Estimated by a model fitted to DFT

crystal	space group	system	method	migration barrier [eV]
SiC	F-43m	N migration by the vacancy mechanism, 3C, on C's site, paired with a vacancy of C, charge 0	estimated r²SCAN	4.26
monoclinic zirconium oxide	P2$_1$/c	Al$_{i}$ migration, 3+ charge state	ML-r²SCAN	2.25
tetragonal stannous oxide	P4/nmm	N$_{i}$ migration, 1+ charge state	ML-r²SCAN	1.27
fluorite-type calcium fluoride	Fm-3m	Si$_{i}$ migration, 2+ charge state	ML-HSE	1.52
wurtzite beryllia	P6$_3$mc	migration of the Nb$_{Be}$–V$_{Be}$ pair, 1+ charge state	ML-HSE	2.71